According to ML-r2SCAN shifted to the HSE06 gap, orthorhombic La₃AlO₆ [Cmc2₁] has an index of refraction at 589 nm of 1.93.
According to ML-r2SCAN shifted to the HSE06 gap, tetragonal SrCaSc₂F₁₀ [I4/mmm] has an index of refraction at 589 nm of 1.53.